Estimated by a model fitted to DFT

[estimated HSE06 hybrid DFT] ZB GaAs, (B_Ga + W_Ga) complex: E_bind (positive if bound) for B_Ga^{0} + W_Ga^{+2} -> (B_Ga–W_Ga)^{+2} = -0.01 eV
[ML-estimated HSE06 hybrid DFT] 3C-SiC, (Cl_C + W_C) complex: E_bind (positive if bound) for neutral pair from neutral constituents = 0.43 eV
[surrogate HSE06 hybrid DFT] wurtzite GaN (P63mc), (Al_Ga + Br_N) complex: E_bind (positive if bound) for neutral pair from neutral constituents = 0.13 eV
[estimated HSE06 hybrid DFT] diamond cubic Si (Fd-3m), (Zn_Si + Mn_i) complex: E_bind (positive if bound) for neutral pair from neutral constituents = 2.65 eV